Estimates, from a fitted model

For each compound: ML-estimated shear modulus [GPa]; ML-estimated bulk modulus [gigapascals]; ML-estimated volume per atom [Å³]; ML-estimated enthalpy of formation from the elements [eV/atom]
HoCoNi is 41.4, 112, 15.61, -0.34
Ta0.8Nb0.2C0.994 is 217, 336, 10.95, -0.74
Mn7Al2 is 70, 104, 13.26, -0.19
Hf3Fe2C4 is 113, 221, 11.68, -0.60
LiN is 36.8, 47.1, 9.28, -0.33
Sr2InNiPO3 (P4/nmm, tetragonal) is 46.4, 89, 16.14, -2.09
Li9Nd2Mn3As7 is 37.6, 48.8, 18.25, -0.86
P5Si3 is 66, 101, 16.25, -0.24
Ce3Tl3Si2O13 is 47.5, 120, 14.16, -2.70
CaRhIn2 is 31.7, 69, 21.8, -0.59
CaAlNi4 is 59, 128, 14.12, -0.37
Ni2CO4 is 69, 143, 9.39, -1.42
LiZnF3 is 38.7, 79, 10.26, -2.86
CrGaPt is 53, 154, 14.63, -0.43
FeS2H4NO8 is 18.3, 34.5, 10.38, -1.24
YTi2 is 29.6, 72, 22.0, -0.03